Mo0.5PbW0.5O4 (space group I41/a, no. 88) features an ML-estimated lattice constant a of 5.329 ångströms.
The ML-estimated a-axis lattice constant of AsCoLiO11P2 (space group P61, no. 169) lies near 7.39 Å.
RT ML-estimated a-axis lattice constant of Ag2CdSnTe4 (I-42m, no. 121): 6.5 Å
Example 2.3. CeTl2 [P63/mmc] has an ML-estimated lattice parameter a of 4.262 Å.